Surrogate-model predictions

crystal, symmetry, system, functional, result
HfO2, P21/c, "Cu(i) carrying total charge 0, monoclinic", estimated r2SCAN, migration barrier 1.88 eV
BeO, P63mc, "Cl_O with a neighbouring V_O in charge state +3, wurtzite", ML-predicted r2SCAN, activation energy for migration 2.75 eV
AlN, P63mc, "-2 state of diffusing Se interstitials, wurtzite", ML-r2SCAN, migration barrier 1.33 eV
fcc Ag, -, H on the Ag site paired with a Ag vacancy, estimated r2SCAN, migration enthalpy 0.41 eV